ML estimates for materials that may not exist (not first-principles results).

cadmium pyrotantalate (Cd$_{2}$Ta$_{2}$O$_{7}$) [Fd$\bar{3}$m, #227] by ML-r²SCAN+rVV10 -> effective mass of electrons 0.35 mₑ
SbH$_{12}$C$_{12}$NO$_{6}$ [P$\bar{1}$, #2] by ML-r²SCAN+rVV10 -> effective mass of electrons 5.8 mₑ
SrHfN$_{2}$ [P4/nmm, #129] by ML-r2SCAN -> effective mass of electrons 0.39 mₑ
K$_{5}$Mo$_{4}$SbO$_{16}$ [C2/c, #15] by ML-r2SCAN -> effective mass of electrons 9.1 mₑ
Gd2Mn3Sb4Te12 [P-1] by ML-r2SCAN -> effective mass of electrons 0.56 mₑ
Rb4BrCl3 [Pm-3m] by ML-r²SCAN+rVV10 -> effective mass of electrons 0.41 mₑ
Mg$_{4}$Ge$_{3}$P$_{2}$Se$_{6}$ [P1, #1] by ML-r2SCAN -> effective mass of electrons 0.52 mₑ
Ca3MoO6 [Ia-3] by ML-r²SCAN+U -> effective mass of electrons 2.64 mₑ
(NH$_{4}$)$_{2}$TeCl$_{6}$ [P2$_{1}$/c, #14] by ML-r²SCAN+rVV10 -> effective mass of electrons 1.16 mₑ
RbTlO$_{2}$ [R$\bar{3}$m, #166] by ML-r2SCAN -> effective mass of electrons 0.29 mₑ
CoNbF$_{6}$ [P2$_{1}$/c, #14] by ML-r²SCAN+U -> effective mass of electrons 22.0 mₑ
CuPtMoO$_{6}$ [Pmm2, #25] by ML-r2SCAN -> effective mass of electrons 2.14 mₑ
CsLa2WN3O12 [P21] by ML-r2SCAN -> effective mass of electrons 16.3 mₑ
MnCo(PO$_{4}$)$_{2}$ [C2/m, #12] by ML-r²SCAN+U -> effective mass of electrons 3.0 mₑ
CsK$_{4}$Li$_{3}$Ge$_{4}$S$_{12}$ [Cc, #9] by ML-r²SCAN+rVV10, without spin-orbit coupling, over all directions -> effective mass of electrons 1.33 mₑ
C15H16AgN3O3S [P-1] by ML-r²SCAN+rVV10 -> effective mass of electrons 6.2 mₑ